Estimates, from a fitted model

# ML-estimated band gap [eV]; ML-estimated rigidity [GPa]; ML-estimated thermal conductivity λ [W/(cm K)]; ML-estimated point of fusion [K]
SrCdGeSe4 2.5 17.7 0.0080 1166
As3C3AuBr6 2.3 5.2 0.0120 414
In2NiO4 2.6 60 0.071 2030
Sr1.19Eu0.81GeSe4 2.0 18.1 0.0094 1301
RbSi3HO7 7.3 29.5 0.0181 1096
cesium magnesium telluride Cs2Mg3Te4 3.2 9.8 0.0082 1256
TlAs3Cl4O7 3.0 11.2 0.0153 589
SrSmAsO 1.7 42.0 0.0268 2117
Tl0.92Rb0.08NbSe2O7 3.6 25.6 0.0120 1002
CaZrO0.21S2.79 2.2 38.7 0.0151 1613
HfS1.3Se0.7 (P-3m1) 1.6 26.7 0.059 1701
MnOP0.0194La0.0006 3.9 57 0.066 1970
CsZnAs3O9 4.6 27.2 0.0207 1157
AlGaPbO3F2 4.3 45.4 0.0246 1364
Pd3Na2OCl12 1.6 6.6 0.0161 478
LiTlSe2 1.4 12.2 0.0142 829